The (11-20) surface of Ga16MoSi15O48 (P312) (from the bulk band edges) was studied in ML-r2SCAN, where its ionization energy equals 5.19 eV.

Within ML-r2SCAN+rVV10, the (10-14) surface of ScAgTeSe (R-3m) (from the bulk band edges) is found to have an ionization energy of 5.15 eV.

Within ML-r2SCAN, the (101̄7) face of rhombohedral Sc₆WO₁₂ (No. 148) (from the bulk band edges) is found to have an ionization energy of 6.99 eV.

The (101̄) face of monoclinic Cu(BrO₃)₂ (No. 11) (from the bulk band edges) was studied in ML-r2SCAN+rVV10, where its ionization energy equals 7.13 eV.